Surrogate-model predictions

{"formula": "fluorite CeO2", "case": "complex of K at an interstitial site and a vacancy on the O sublattice at nearest-neighbour separation", "xc": "estimated HSE06", "binding energy with pair and constituents neutral [eV]": -0.4}
{"formula": "bixbyite In2O3", "case": "Sc_In-N_i pair", "xc": "ML-estimated HSE06", "binding energy evaluated at the conduction band's bottom [eV]": 0.41}